Compound	Symmetry	System	Method	Formation energy of a close antisite pair [eV]
VNiIn	Cmcm	indium–nickel anti-site defect pair, charge: 0	ML-r²SCAN	1.61
CuAsOSe	P2_1	selenium–copper anti-site defect pair, charge: 0	ML-r²SCAN	2.30
La3YO6	R-3	lanthanum–yttrium anti-site defect pair, charge: 0	ML-r²SCAN	0.22
AlFe7SO15	P-1	aluminum–iron anti-site defect pair, charge: 0	ML-r²SCAN	-0.07
AsCSe3	R-3	As and C on each other's sites, charge: 0	ML-r2SCAN+rVV10	2.10
Er4Rh7Ge6	Im-3m	Ge and Rh on each other's sites, charge: 0	ML-r²SCAN	2.21
CdCuF4	I4/mcm	Cd and Cu on each other's sites, charge: 0	ML-r²SCAN	1.32
NaLaMgTeO6	P2_1	magnesium–lanthanum anti-site defect pair, charge: 0	ML-r²SCAN	2.42
Sr3Nb2O8	R-3	niobium–strontium anti-site defect pair, charge: 0	ML-r2SCAN+rVV10	4.31
HfCrGe	Pnma	Cr and Hf on each other's sites, charge: 0	ML-r²SCAN	1.79
ordered TiGe0.5Si0.5	Amm2	germanium–silicon anti-site defect pair, charge: 0	ML-r²SCAN	-0.04
Zr5Hg16Bi2Te3Pd	P3m1	palladium–tellurium anti-site defect pair, charge: 0	ML-r²SCAN	1.24
V3PtB4	Pmmm	vanadium–platinum anti-site defect pair, charge: 0	ML-r²SCAN	1.44
YTiC2	P63/mmc	C and Y on each other's sites, charge: 0	ML-r²SCAN	9.00
Sc8UTaN8	P1	tantalum–scandium anti-site defect pair, charge: 0	ML-r²SCAN	0.01
Y3Ga7Ru	P6_3/mmc	gallium–yttrium anti-site defect pair, charge: 0	ML-r²SCAN	2.71
Cd2SnSiP4	I-4	Si and Sn on each other's sites, charge: 0	ML-r²SCAN	0.11
Y3MgTi6As2O2	P4/mmm	magnesium–yttrium anti-site defect pair, charge: 0	ML-r²SCAN	0.93
YMg3In4Ag2Ru	R3m	ruthenium–silver anti-site defect pair, charge: 0	ML-r²SCAN	0.21
Ga4AsP3	P-43m	As and Ga on each other's sites, charge: 0	ML-r²SCAN	2.90
Li4CaP2	R-3m	lithium–calcium anti-site defect pair, charge: 0	ML-r2SCAN+rVV10	1.85
Pd6Cu5S	Immm	S and Pd on each other's sites, charge: 0	ML-r2SCAN+rVV10	2.26
Ta3V	Immm	tantalum–vanadium anti-site defect pair, charge: 0	ML-r²SCAN	0.11
Ba3Bi2O8	R-3m	Bi and Ba on each other's sites, charge: 0	ML-r²SCAN	2.88